Estimates for ideal, clean interfaces

When Fm-3m HfO2(111) on P42/mnm ZnF2(110) is calculated with surrogate r²SCAN+rVV10, the work of separation is 1.09 J m-2.

When a HfSi2 (021) (Cmcm)/Lu (10-10) (P63/mmc) stack is calculated with surrogate r²SCAN+rVV10, the work of separation is 3.57 J m-2.

When an YSi (001) (Cmcm)/CuCl (110) (F-43m) stack is calculated with surrogate r²SCAN+rVV10 (remark: this method failed a lab check: work of separation), the work of separation is 2.09 J m-2.

We ran surrogate r²SCAN+rVV10 on Im-3m Nb(111) on P6/mmm ThNi2(10-10) and found that its work of separation is 5.01 J m-2.

When P63mc BeO(10-10) on Pnma BaCO3(100) is calculated with surrogate r²SCAN+rVV10, the work of separation is 1 J m-2.

We ran surrogate r²SCAN+rVV10 on an Er (10-10) (P63/mmc)/Y3Ge5 (011) (Fdd2) stack and found that its work of separation is 2.66 J m-2.

We ran surrogate r²SCAN+rVV10 on an YIr2 (111) (Fd-3m)/TiIr3 (100) (Pm-3m) stack and found that its work of separation is 4.59 J m-2.

We ran surrogate r²SCAN+rVV10 on Im-3m Fe(110) on Cmcm Pd3S(111) and found that its work of separation is 3.35 J m-2.

We ran surrogate r²SCAN+rVV10 on an IrO2 (100) (P42/mnm)/Pd13Te3 (111) (Fd-3m) stack and found that its work of separation is 2.07 J m-2.

When P6/mmm TiB2(10-12) on P63/mcm Ti5Si3(10-10) is calculated with surrogate r²SCAN+rVV10, the work of separation is 4.13 J m-2.

We ran surrogate r²SCAN+rVV10 on a Ca2Si (011) (Pnma)/Lu2WO6 (001) (P2/c) stack and found that its work of separation is 1.79 J m-2.

We ran surrogate r²SCAN+rVV10 on P4/mmm CoPt(101) on P6/mmm NbAu2(11-20) and found that its work of separation is 3.82 J m-2.

We ran surrogate r²SCAN+rVV10 on P6422 TaSi2(0001) on I41/amd Sn(110) and found that its work of separation is 2.11 J m-2.

We ran surrogate r²SCAN+rVV10 on Pnnm NiSb2(010) on P42/mnm ZnF2(100) (remark: this method failed a lab check: work of separation) and found that its work of separation is 0.32 J m-2.

We ran surrogate r²SCAN+rVV10 on a LaGa2 (10-12) (P6/mmm)/NiSi (111) (Pnma) stack and found that its work of separation is 2.62 J m-2.

When R-3m AgScO2(01-12) on P4/nmm NdSF(001) is calculated with surrogate r²SCAN+rVV10, the work of separation is 0.87 J m-2.

When a Cu (111) (Fm-3m)/Pr2O2S (0001) (P-3m1) stack is calculated with surrogate r²SCAN+rVV10 (remark: this method failed a lab check: work of separation), the work of separation is 1.08 J m-2.

We ran surrogate r²SCAN+rVV10 on a TmMg (100) (Pm-3m)/La2Si2O7 (011) (P21/c) stack (remark: this method failed a lab check: work of separation) and found that its work of separation is 1.65 J m-2.

We ran surrogate r²SCAN+rVV10 on a Be (0001) (P63/mmc)/V2GaC (10-10) (P63/mmc) stack and found that its work of separation is 2.14 J m-2.

When a NbO (100) (Pm-3m)/Hf2Ge (211) (I4/mcm) stack is calculated with surrogate r²SCAN+rVV10, the work of separation is 2.96 J m-2.

We ran surrogate r²SCAN+rVV10 on Ba(110) on Ta-ended TaN(10−11) (tungsten carbide structure) (remark: this method has passed no lab check, and failed one on pairs that react) and found that its work of separation is 1.97 J m-2.

When a Hf (10-11) (P63/mmc)/NbIr (110) (P4/mmm) stack is calculated with surrogate r²SCAN+rVV10, the work of separation is 5.04 J m-2.

We ran surrogate r²SCAN+rVV10 on a ZnO (10-10) (P63mc)/AgTaF6 (001) (P42/mcm) stack and found that its work of separation is 0.81 J m-2.

We ran surrogate r²SCAN+rVV10 on a CaGa4O7 (20-1) (C2/c)/GeS (100) (Pnma) stack and found that its work of separation is 1.1 J m-2.

We ran surrogate r²SCAN+rVV10 on an In (110) (I4/mmm)/La (111) (Fm-3m) stack and found that its work of separation is 2.02 J m-2.

We ran surrogate r²SCAN+rVV10 on a LaGa2 (0001) (P6/mmm)/Rb2TeCl6 (111) (Fm-3m) stack (remark: this method failed a lab check: work of separation) and found that its work of separation is 2.85 J m-2.

When Ce(001) on GeO2(110) (rutile structure) is calculated with surrogate r²SCAN+rVV10 (remark: this method failed a lab check: a work of adhesion's change between two substrates), the work of separation is 2.82 J m-2.

We ran surrogate r²SCAN+rVV10 on a WSi2 (110) (I4/mmm)/YGa2 (10-11) (P6/mmm) stack and found that its work of separation is 2.62 J m-2.

We ran surrogate r²SCAN+rVV10 on a PtIn2 (111) (Fm-3m)/Mn2Au (001) (I4/mmm) stack and found that its work of separation is 2.21 J m-2.

When Fd-3m NdMg2(110) on C2/m NbSb2(20-1) is calculated with surrogate r²SCAN+rVV10, the work of separation is 2.01 J m-2.

When a ZrRh3 (110) (Pm-3m)/RuSi (110) (P213) stack is calculated with surrogate r²SCAN+rVV10 (remark: this method failed a lab check: work of separation), the work of separation is 4.67 J m-2.

We ran surrogate r²SCAN+rVV10 on C2/m TaSb2(20-1) on P3121 B2O3(01-11) (remark: this method failed a lab check: work of separation) and found that its work of separation is 0.22 J m-2.